Estimates for ideal, clean interfaces

Q: What does ML-r2SCAN+rVV10 give for IrGe4(0001)/zinc(10-10)?
A: The work of separation is 1.89 J/m².

Task: estimate the ML-r2SCAN+rVV10 result for holmium monosulfide (100)/yttrium dodecaboride (111).
Answer: work of separation 2.3 J/m²

Q: What does ML-r2SCAN+rVV10 give for P63/mmc TiSe(10-10) on Pnnm CaBr2(010) (remark: this method failed a lab check: work of separation)?
A: The work of separation is 0.63 J/m².

Task: estimate the ML-r2SCAN+rVV10 result for Bi(0001) on Al2O3(11−20) (corundum structure) (remark: this method failed a lab check: a work of adhesion's change between two substrates).
Answer: work of separation 0.37 J/m²